Predictions of a model fitted to DFT (not first-principles results)

With ML-DFT-r2SCAN, we obtain for amorphous Sr<sub>0.46</sub>Y<sub>0.33</sub>La<sub>0.21</sub>O<sub>1.27</sub> (remark: a learned potential made the glass) a formation energy of -3.09 eV/atom. With an ML model of a dielectric-dependent hybrid + SOC, we obtain for PbHf0.75Sn0.25O3/LaAl0.5Y0.5O3 on LaScO3(001) (remark: this method failed a lab check) an electron barrier from the first layer into the second of 2.61 eV. Calculations on BL GeSb<sub>2</sub>S<sub>4</sub> with ML-r2SCAN+rVV10 (remark: this method failed a lab check) yield a work of separation of 0.304 J/m². Calculations on KSb<sub>3</sub>O<sub>8</sub> (Cmcm, no. 63) with ML-r2SCAN+rVV10 yield a shear modulus of 43.8 GPa. With an ML model of a dielectric-dependent hybrid + SOC, we obtain for PbZr<sub>0.5</sub>Hf<sub>0.5</sub>O<sub>3</sub>/Sr<sub>0.5</sub>Ca<sub>0.5</sub>ZrO<sub>3</sub> (substrate: PbHfO<sub>3</sub>(001)) (remark: this method failed a lab check) a hole barrier from the first layer into the second of 1.24 eV. Calculations on P63/mmc TaS2(0001) on R-3 MnTiO3(10-14) with ML-r2SCAN+rVV10 with HSE06 band edges (remark: this method failed a lab check) yield an electron barrier of 2.27 eV. Calculations on the tantalum copper carbide Ta<sub>2</sub>CuC<sub>2</sub> (I4/mmm, no. 139) with ML-DFT-r2SCAN yield a bulk modulus of 260 GPa. With ML-r2SCAN+U, we obtain for the calcium nickel oxide CaNi<sub>2</sub>O<sub>4</sub> (C2/c, no. 15) an electron effective mass of 3.0 m_e.